Estimated by a model fitted to DFT

According to ML-HSE06, the nearest-neighbour pair of the Ge_Al substitutional defect and Hf at a site normally held by Al in θ-Al2O3 (remark: shallow levels aren't counted) has a position of the +2/0 level above the VBM of 4.39 eV. According to surrogate HSE06, Ca on the B sublattice directly beside Mg substituting for B in hexagonal BN (remark: shallow levels aren't counted) has a thermodynamic charge transition level (0/-1) from the valence band of 2.5 eV. At the ML-predicted HSE06 level, a complex of a gallium atom occupying a tin site and tantalum in place of one tin atom in alpha-SnO (remark: shallow levels aren't counted) shows a E(+1/0) − E_VBM of 0.01 eV. According to ML-predicted HSE06, a nearest-neighbor pair of an oxygen vacancy and rhenium replacing a gallium atom in beta-Ga2O3 has a Fermi-level-dependent binding energy at the host's own trapped hole's level of -2.61 eV. According to surrogate HSE06, the 1NN complex of Fe occupying one Ti site with Y on the Sr sublattice in tetragonal SrTiO3 (remark: shallow levels aren't counted) has a transition level for 0/-1 relative to the VBM of 3.08 eV. At the ML-r2SCAN level, migration of interstitial titanium in InGaAs2 [P-4m2] (ordered zinc-blende, charge 0) shows a kinetic barrier to long-range diffusion of 0.84 eV. According to ML-predicted HSE06, a complex of C in place of one Si atom and Li in place of one Si atom in beta-Si3N4 has a binding energy of the pair in charge state +1 of 1.91 eV. At the ML-predicted HSE06 level, the first-neighbour pair formed by As at a site normally held by Si and Ag on the Si sublattice in diamond cubic Si shows a binding energy (positive if they attract) (between neutral defects) of 1.42 eV. At the ML-estimated r2SCAN level, Pd_i, q = +2 in zinc-blende GaAs shows a kinetic barrier to long-range diffusion of 0.63 eV. According to ML-estimated HSE06, Pt migration by the interstitial mechanism in TiO2 [P42/mnm] (rutile, charge +4) has a migration barrier of 1.79 eV. According to ML-HSE06, substitutional Ta on the La sublattice beside Cd at an Al site in rhombohedral LaAlO3 has a defect-pair binding energy for Cd_Al(-1) + Ta_La(-1) → Cd_Al–Ta_La(-2) of 0.28 eV. According to ML-HSE06, a Ga_Si substitution next to interstitial H in quartz (SiO2) [P3221] has an energy lowering upon pairing, Ga_Si(-1) + H_i(-1) → Ga_Si–H_i(-2) of -0.81 eV.